Machine-learning estimates for possibly hypothetical materials.

When Sr2CaBr6 (strontium calcium bromide) [#136] is calculated with ML-r2SCAN+rVV10 shifted to the HSE06 gap, the onset of direct absorption at 1 per μm is 6.01 eV.
We ran ML-r2SCAN shifted to the HSE06 gap on Li3LuSiGeO7 [#160] and found that its onset of direct absorption at 1 per μm is 5.87 eV.
When Sn3W(AsO4)6 [C2] is calculated with ML-r2SCAN shifted to the HSE06 gap, the onset of direct absorption at 1 per μm is 4.70 eV.
When (P6H10N2)Cl2 [C2] is calculated with ML-r2SCAN+rVV10 shifted to the HSE06 gap, the onset of direct absorption at 1 per μm is 3.66 eV.
When Ba2HfSe2S2 [C2] is calculated with ML-r2SCAN shifted to the HSE06 gap, the onset of direct absorption at 1 per μm is 2.02 eV.
We ran ML-r2SCAN+rVV10 shifted to the HSE06 gap on C7H14SNaO9P2 [P-1] and found that its onset of direct absorption at 1 per μm is 5.14 eV.
We ran ML-r2SCAN+rVV10 shifted to the HSE06 gap on CsYSnTe3 (cesium yttrium tin telluride) [#11] and found that its onset of direct absorption at 1 per μm is 1.40 eV.
We ran ML-r2SCAN+rVV10 shifted to the HSE06 gap on C6H6I4O4 [#9] and found that its onset of direct absorption at 1 per μm is 3.59 eV.
When Sr6Y2Sn4O17 (strontium yttrium tin oxide) [#15] is calculated with ML-r2SCAN shifted to the HSE06 gap, the onset of direct absorption at 1 per μm is 5.21 eV.
When Sr2RuHfO6 (strontium ruthenium hafnium oxide) [#14] is calculated with ML-r2SCAN shifted to the HSE06 gap, the onset of direct absorption at 1 per μm is 1.77 eV.
We ran ML-r2SCAN+U shifted to the HSE06 gap on Cs3K2NpF9 (cesium potassium neptunium fluoride) [#215] and found that its onset of direct absorption at 1 per μm is 7.45 eV.
When KLiMnBr4 (potassium lithium manganese bromide) [#11] is calculated with ML-r2SCAN+U+rVV10 shifted to the HSE06 gap, the onset of direct absorption at 1 per μm is 5.18 eV.